Surrogate-model predictions

Compound; Theory; Work of separation per unit area [J/m2]
C2/c BiO2(100) on F-43m ZnS(110); surrogate r²SCAN+rVV10; 0.52